Estimates, from a fitted model

# ML-estimated fundamental band gap [eV]; ML-estimated volume per atom [Å³ per atom]
CdO₀.₉₅F₀.₀₅ is 2.64 13.15
F₃IO₄Sn₃ is 2.61 17.01
Ag2.09Cd1.06Ge0.95S3.96Se0.04 is 2.23 22.8
CdS₄SrZr (No. 40) is 2.51 24.0
CoGeNaO₄ is 2.61 11.57
CdLi₄Nd₂O₆ is 4.27 11.84
CsMnO₇P₂ (No. 2) is 2.43 14.95
Ba₃Br₂Ge is 0.99 39.3
H₃Tm is 2.47 9.09
AlO is 3.61 12.22
Rb0.22Cs0.78PbI3 is 1.88 45.5
Ce₀.₂Sc₀.₈ErS₃ is 1.58 21.5
Rb₂S₄Zn₃ is 3.82 24.0
AlAsSZn is 2.50 21.3
CuAl₀.₅₅Ga₀.₄₅O₂ is 2.90 10.67
Ga₅S₁₂SiSr₄ is 3.48 23.2
In2SiAg2S6 is 2.41 22.4
Ga₀.₈₅In₀.₁₅Sb is 0.57 29.4
I₀.₁₅Br₀.₈₅ is 1.98 34.7
S₄SmTa is 1.42 21.5
CMn₃Na₂O₁₁P₂ is 5.19 11.70
Cd2HF5 is 6.48 12.25
EuCo2Ge2O7 is 2.75 13.19
Lu₆PbSe₁₀ is 1.58 25.6
C₃Ga₄ is 1.57 12.69
RbY₀.₇₅Er₀.₂₅Te₄ is 0.91 35.0
EuTa₀.₉Nb₀.₁O₄ is 4.29 12.62
EuK₂MoO₈P is 2.48 16.09
Ca₁.₈₈Ba₀.₁₂PbSe₄ is 1.30 27.4
In₀.₆Ga₀.₂₆As₀.₇₄P₀.₄ is 0.97 24.4
CdSe₄SiTl₂ is 1.74 27.1
O₅Pt₂W is 1.69 12.34